Surrogate-model predictions

Formula & Space group & Case & Method & Remark & Result \\
\hline
hafnium zirconium oxide (HfZrO4) & Pc, no. 7 & complex of a Se atom occupying an O lattice site and a Se atom occupying an O lattice site, an ordered alloy & ML-predicted HSE06 hybrid DFT & shallow levels aren't counted & Ec − ε(+4/+6) 4.72 eV \\
α-Al2O3 & - & complex of an Y atom occupying an Al lattice site and a Hf atom occupying an Al lattice site & ML-predicted HSE06 hybrid DFT & shallow levels aren't counted & Ec − ε(-2/-1) 0.16 eV \\
bixbyite In2O3 & Ia-3 & Ca on In's site next to N on O's site & surrogate HSE06 hybrid DFT & - & binding energy Eb (positive = bound) for (Ca_In–N_O)^{-1} formed from Ca_In^{-1} + N_O^{0} -0.11 eV \\
zinc-blende GaAs & F-43m & Fe on Ga's site next to interstitial Na & ML-HSE06 hybrid DFT & - & binding energy Eb (positive = bound) for (Fe_Ga–Na_i)^{+1} formed from Fe_Ga^{0} + Na_i^{+1} 0.15 eV \\
monoclinic HfO2 & P21/c & F on O's site next to Li on Hf's site & ML-predicted HSE06 hybrid DFT & - & binding energy Eb (positive = bound) for (F_O–Li_Hf)^{-2} formed from F_O^{+1} + Li_Hf^{-3} 1.43 eV \\
zinc telluride (ZnTe) & - & Va_Te-mediated Si_Te diffusion, q=+2 & surrogate r2SCAN meta-GGA & - & migration barrier 1.34 eV \\
Si & - & Va_Si-mediated Se_Si diffusion, q=-2 & ML-r2SCAN meta-GGA & - & migration barrier 1.76 eV \\
beta-Ga2O3 & C2/m & interstitial Cu next to interstitial Ga & ML-HSE06 hybrid DFT & - & binding energy Eb (positive = bound) for Fermi level in the middle of the gap -0.7 eV \\
2H-WSe2 & - & complex of a Hf atom occupying a W lattice site and a Cl atom occupying a Se lattice site & ML-HSE06 hybrid DFT & shallow levels aren't counted & Ec − ε(-1/0) 1.27 eV \\
A-type La2O3 & - & complex of a Fe interstitial and a Ta atom occupying a La lattice site & ML-estimated HSE06 hybrid DFT & shallow levels aren't counted & Ec − ε(+3/+4) 2.92 eV \\
cadmium telluride (CdTe) & - & complex of a Mn atom occupying a Cd lattice site and a Ca atom occupying a Cd lattice site & ML-predicted HSE06 hybrid DFT & shallow levels aren't counted & ε(-1/0) − Ev 1.33 eV \\
rhombohedral LaAlO3 & - & complex of a Mn interstitial and a Sr atom occupying an Al lattice site & estimated HSE06 hybrid DFT & - & binding energy Eb (positive = bound) for neutral pair from neutral constituents 3.37 eV \\